Estimates for ideal, clean interfaces

Pm-3m MgAu(111) on P-3c1 Mg4Ta2O9(0001)
functional: estimated r²SCAN+rVV10
remark: this method failed a lab check: work of separation
ideal work of separation: 0.95 J m⁻²

Co2Al9(001) (P21/c)/Au(100) (Fm-3m)
functional: estimated r²SCAN+rVV10
ideal work of separation: 3.13 J m⁻²

Pt3Si(11-1) (C2/m)/As(0001) (R-3m)
functional: estimated r²SCAN+rVV10
ideal work of separation: 1.55 J m⁻²

BN(110) (F-43m)/RbLaO2(10-14) (R-3m)
functional: estimated r²SCAN+rVV10
ideal work of separation: 1.4 J m⁻²

P63/mmc Co(0001) on Cmcm Hf3AlN(001)
functional: estimated r²SCAN+rVV10
ideal work of separation: 3.96 J m⁻²

P4/mmm MnPt(101) on Cmcm MgTi2O5(110)
functional: estimated r²SCAN+rVV10
remark: this method failed a lab check: work of separation
ideal work of separation: 1.38 J m⁻²

W-ended WC(0001) covered by Y(0001)
functional: estimated r²SCAN+rVV10
remark: this method has passed no lab check, and failed one on pairs that react
ideal work of separation: 3.22 J m⁻²

Im-3m Ta(111) on I4122 CdAs2(100)
functional: estimated r²SCAN+rVV10
remark: this method failed a lab check: work of separation
ideal work of separation: 3.28 J m⁻²

Nb5N6(10-10) (P63/mcm)/BaAg5(11-21) (P6/mmm)
functional: estimated r²SCAN+rVV10
ideal work of separation: 2.1 J m⁻²

Sr(0001) (P63/mmc)/MgCl2(0001) (P-3m1)
functional: estimated r²SCAN+rVV10
remark: this method failed a lab check: work of separation
ideal work of separation: 0.24 J m⁻²

MgSiN2(100) (Pna21)/BiTaO4(110) (Pnna)
functional: estimated r²SCAN+rVV10
ideal work of separation: 2.49 J m⁻²

Ti3AlN(111) (Pm-3m)/YNi2(100) (Fd-3m)
functional: estimated r²SCAN+rVV10
ideal work of separation: 3.69 J m⁻²